- LiMgZr4C6 (space group P1): ML-r2SCAN intrinsic resistivity at 300 K 57 uOhm cm
- LaSn2 (space group I41/amd, No. 141): ML-r2SCAN intrinsic resistivity at 300 K 49 uOhm cm
- Ba2CoO4 (space group I4/mmm): ML-PBEsol intrinsic resistivity at 300 K 55 uOhm cm
- AlGa5 (space group P-62m, No. 189): ML-r2SCAN intrinsic resistivity at 300 K 8.4 uOhm cm
- Mg8Sc4Si3Ge3N6 (space group P-6m2, No. 187): ML-r2SCAN intrinsic resistivity at 300 K 26.9 uOhm cm
- HoIrTi (space group P-62m, No. 189): ML-r2SCAN intrinsic resistivity at 300 K 108 uOhm cm
- CaTaN2 (space group R-3m, No. 166): ML-r2SCAN intrinsic resistivity at 300 K 52 uOhm cm
- LiPd6Sb (space group Cmmm, No. 65): ML-r2SCAN intrinsic resistivity at 300 K 13.3 uOhm cm
- Ga3AlN (space group Pm-3m, No. 221): ML-r2SCAN intrinsic resistivity at 300 K 22.5 uOhm cm
- Ir4RuSi (space group P-1, No. 2): ML-r2SCAN intrinsic resistivity at 300 K 44.5 uOhm cm
- Mg3Ti9AlC4 (space group Cmcm, No. 63): ML-PBEsol intrinsic resistivity at 300 K 44.1 uOhm cm
- SrCo2P2 (space group I4/mmm, No. 139): ML-PBEsol intrinsic resistivity at 300 K 23.5 uOhm cm
- In2Ge3N4 (space group R-3m, No. 166): ML-r2SCAN intrinsic resistivity at 300 K 33.9 uOhm cm
- La11Te2PPb3S (space group C2/m): ML-PBEsol + spin-orbit coupling intrinsic resistivity at 300 K 131 uOhm cm
- Ca3CeAl5Pt8 (space group R3m, No. 160): ML-PBEsol intrinsic resistivity at 300 K 28.4 uOhm cm
- Ce7AlSi6Os2 (space group P-1): ML-r2SCAN intrinsic resistivity at 300 K 233 uOhm cm
- Ti12Al9Bi2O7 (space group Aea2, No. 41): ML-r2SCAN intrinsic resistivity at 300 K 94 uOhm cm
- ScAg (space group Pm-3m, No. 221): ML-r2SCAN intrinsic resistivity at 300 K 18.8 uOhm cm
- ZrNiSb (space group F-43m): ML-r2SCAN intrinsic resistivity at 300 K 46.1 uOhm cm
- MnAl3Ge (space group I4/mmm, No. 139): ML-r2SCAN intrinsic resistivity at 300 K 37.1 uOhm cm
- NiBBi (space group C2/m): ML-r2SCAN intrinsic resistivity at 300 K 23.0 uOhm cm
- TaFeB3 (space group Cmcm): ML-r2SCAN intrinsic resistivity at 300 K 21.1 uOhm cm
- Sc4InTe3 (space group P63/mmc, No. 194): ML-r2SCAN intrinsic resistivity at 300 K 53 uOhm cm
- nickel arsenide (NiAs) (space group P63/mmc, No. 194): ML-r2SCAN intrinsic resistivity at 300 K 12.4 uOhm cm
- YbHgO2 (space group C2, No. 5): ML-r2SCAN intrinsic resistivity at 300 K 35.3 uOhm cm
- Zn2Pt3Au3 (space group I41/acd): ML-PBEsol intrinsic resistivity at 300 K 8.3 uOhm cm
- Tm2FeSn6 (space group Cmmm, No. 65): ML-r2SCAN intrinsic resistivity at 300 K 27.0 uOhm cm
- Ba5Al2Zn3GaRh3 (space group Immm, No. 71): ML-r2SCAN intrinsic resistivity at 300 K 80 uOhm cm
- Ca12PaCo3Sn7Au2 (space group P21/m): ML-r2SCAN intrinsic resistivity at 300 K 135 uOhm cm
- La5Ti3Mn4Ge5 (space group Cm, No. 8): ML-PBEsol + spin-orbit coupling intrinsic resistivity at 300 K 266 uOhm cm
- MnAu4 (space group I4/m): ML-r2SCAN intrinsic resistivity at 300 K 6.1 uOhm cm
- Sr4Mo3O10 (space group I4/mmm, No. 139): ML-r2SCAN intrinsic resistivity at 300 K 26.2 uOhm cm